Compound; Symmetry; Case; Method; Remark; Result
SrZrO₃/SrSnO₃ on LaInO₃(001); -; -; an ML model of a dielectric-dependent hybrid with spin–orbit coupling; this method failed a lab check; hole barrier from the first layer into the second 0.03 eV
amorphous Sn86Ge12Ti2 oxide; -; -; ML-r2SCAN; a learned potential made the glass; static dielectric constant 14.3
Ti₃Mg deposited on a-SiO₂; -; -; ML-r2SCAN; "a learned potential made the glass; this method failed a lab check"; effective work function 3.39 eV
AcLaTcPO9; P4/n; (001) surface; ML-r2SCAN+U; -; surface energy 0.52 J/m²